Estimated by a model fitted to DFT

## zinc-blende InP, one P atom in place of a host In atom with one K atom in an interstitial position as its nearest neighbour
estimated HSE06 results
remark: shallow levels aren't counted
transition level below conduction band (+2/+1): 0.82 eV